# Learned estimates of DFT results for materials that may not exist

According to ML-r²SCAN+rVV10, Ca(001) on SnO2-ended BaSnO3(001) (cubic perovskite structure) (remark: this method failed a lab check) has a work of interfacial separation per unit area of 2.94 J/m^2.

According to ML-r2SCAN, amorphous Ta0.37Si0.32Al0.31O1.079N0.634 (remark: a learned potential made the glass) has an ε(0) of 12.1.

At the ML-r²SCAN+rVV10 level, amorphous Sb42Nb35Se23 (remark: a learned potential made the glass) shows a mass density of 6.43 g cm⁻³.

According to ML-r²SCAN+rVV10, amorphous (In2O3)0.397(Y2O3)0.256(ZnO)0.347 (remark: a learned potential made the glass) has a mass density of 6.11 g cm⁻³.

According to ML-HSE06 with spin-orbit coupling where it matters, over all directions, monoclinic RbIn(SO4)2 [C2/m] has a conduction-band effective mass of 0.69 m_0.

At the ML-r²SCAN+U level, GaCoRhO6 [P312] shows a bulk modulus of 208 GPa.

According to ML-r²SCAN+rVV10, amorphous Al80Co20 oxide (remark: a learned potential made the glass) has a mass density of 3.59 g cm⁻³.

At the ML-r2SCAN level, monoclinic La12Ta3AsO28 [C2/m] shows a predicted VBM–CBM gap of 3.62 eV.

At the ML-r2SCAN level, Ti2Pd3 on ZnO(10-10) shows an interfacial energy of -1.16 J/m^2.

At the ML-r2SCAN level, a (133)-oriented surface of orthorhombic CuTa3Sn2 [Fmm2] shows a surface energy of 1.74 J/m^2.

According to ML-r²SCAN+rVV10, two-layer AuI (remark: this method failed a lab check) has a separation work of 0.262 J/m^2.

At the ML-r2SCAN level, a (110)-oriented surface of orthorhombic Be2InSbN4 [Pmn21] shows a surface energy of 1.13 J/m^2.